Estimates, from a fitted model

# ML-estimated band gap [electron volts]; ML-estimated average volume per atom [Å³ per atom]
Rb1.6K0.4S, 2.63 37
K2Si3SnTe9, 1.13 34
Mg0.112Cd0.888O, 2.70 13.5
Sr2SmNbS6, 1.49 23
Ce₂.₉₉Sm₀.₀₁CoGaS₇, 1.73 22
BaY₀.₈₅Gd₀.₁₅Mn₂O₅, 1.53 13.0
SrMgS₄Sn, 2.64 25
AgFeS1.92O0.08, 0.83 20